Every entry in this file is a machine-learned estimate of what the listed functional would return, not a calculated or measured result. Some random noise has been added.

Going by estimated HSE06, the pair binding energy (neutral charge states, negative if unbound) for the In_W substitutional defect in the first coordination shell of Bi on the S sublattice in monolayer WS2 should be 0.8 eV.
Checked the estimated HSE06 defect-pair binding energy (all species neutral, positive for attraction) for Ge (Fd-3m) with a single vanadium interstitial sitting right next to Pt on a host lattice site and got 1.65 eV.
Next is CuZn(110) in contact with N-ended tungsten carbide-type TaN(0001) across an interface containing Cl at 6.1 atoms per nm² (remark: this method has passed no lab check, and failed one on pairs that react), where estimated r2SCAN+rVV10 puts the relaxed work of separation (cost per unit area of detaching the film, with the impurity on the more favourable face) at 0.8 J/m².
Estimated binding energy (cost of moving the two defects far apart, all species neutral) for rutile SnO2 containing Cr on the Sn sublattice and Br at a site normally held by O as nearest neighbours (estimated HSE06): about 3.17 eV.
For reference, the estimated HSE06 interstitial trapping energy for Ge containing a single Ti interstitial attached to a complex of one vacancy and three S on adjoining lattice sites (remark: all defects neutral) is about 2.5 eV.
